Properties predicted by machine learning for real and hypothetical materials (not calculations):

With ML-HSE06 hybrid DFT, we obtain for K₂Zn₂Mo₃O₁₂ (P2₁/c) an estimated VBM–CBM gap of 5.25 eV.

Calculations on CsRbLi₂La₄Se₈ (R32) with ML-DD-r2SCANH with spin-orbit coupling yield an estimated VBM–CBM gap of 3.22 eV.

Calculations on Na₂VO₃ (Pnma) with ML-HSE06 hybrid DFT yield an estimated VBM–CBM gap of 3.42 eV.

Calculations on Na₃YSc₃Bi₃Te₆O₆ (P6₃mc) with ML-HSE06 hybrid DFT yield an estimated VBM–CBM gap of 1.32 eV.

With ML-DD-r2SCANH with spin-orbit coupling, we obtain for K₃La₂CeS₆ (C2/m) an estimated VBM–CBM gap of 3.43 eV.

Calculations on KZnPSe₄ (I-4) with ML-HSE06 hybrid DFT yield an estimated VBM–CBM gap of 2.88 eV.

Calculations on Sr₂PO₃V (Pnma) with ML-HSE06 hybrid DFT yield an estimated VBM–CBM gap of 1.83 eV.

With ML-HSE06 hybrid DFT, we obtain for Ba₂Bi₃Se₆ (Imm2) an estimated VBM–CBM gap of 0.00 eV.